1. GaN [Fm-3m], neutral N vacancy, N-rich: ML-r2SCAN defect formation energy 1.71 eV
2. Sn3TaWRuSi4 [Pm]: ML-r2SCAN bulk modulus 140 GPa
3. Mg3HfIr4 [P4/mmm], vacancy-mediated iridium self-diffusion, path: the easiest: ML-r2SCAN on a learned potential's paths migration barrier 2.59 eV
4. CaZnSi2O6 [C2/c], neutral O vacancy, O-rich: ML-r2SCAN defect formation energy 5.69 eV
5. W6TcSi2 [I4/mmm]: ML-PBEsol phonon-limited resistivity at 300 K 21.2 μΩ cm
6. ZnTeS3 [Pbca], (100) face, from the bulk band edges: ML-HSE06 ionization energy 6.16 eV
7. cubic AuZn (110)/tetragonal Sr3Ti2O7 (001) interface: ML-r2SCAN+rVV10 with HSE06 band edges (remark: this method failed a lab check) electron barrier 0.67 eV
8. TiSi [I4_1md], neutral silicon vacancy defect (Vac_Si), Si-rich chemical potentials: ML-r2SCAN defect formation energy 2.43 eV
9. KCu3As2 [C2/m], (20-1) face: ML-PBEsol surface energy 0.50 J/m2
10. GaAs/Al0.75Ga0.25As on In0.25Ga0.75As(001): ML-HSE06 with spin–orbit coupling (remark: this method failed a lab check) hole barrier from the first layer into the second 0.44 eV
11. amorphous SiO2-doped In2O3 (7.7 mol% SiO2): ML-r2SCAN+rVV10 (remark: a learned potential made the glass) formation energy -1.83 eV/atom
12. AgMg(110) on BaWO4(101) (scheelite structure): ML-r2SCAN+rVV10 (remark: this method failed a lab check) work of separation 0.54 J/m²
13. ScB3N4 [Cm], nitrogen self-interstitial (N_i), under the most favorable growth conditions for the defect: ML-r2SCAN with HSE06 band edges (remark: further charges may be stable) formation energy with Fermi level in mid gap 3.17 eV
14. MgMo2Ge2 [P4/mbm], (310) surface: ML-r2SCAN surface energy 1.66 J/m2
15. SbTeS3 [P21/c]: ML-r2SCAN+rVV10 mean electron mass 0.44 m_e
16. Ca(111) on AlF3(11−20) (rhombohedral trifluoride structure): ML-r2SCAN+rVV10 (remark: this method failed a lab check) work of separation 1.21 J/m²